Within an ML model of a dielectric-dependent hybrid with spin–orbit coupling, an AgNbO3/KNb0.75Sb0.25O3 heterostructure on a (001) KTa0.5Nb0.5O3 substrate (remark: this method failed a lab check) is found to have a valence band offset Ev(AgNbO3) − Ev(KNb0.75Sb0.25O3) of 0.9 eV.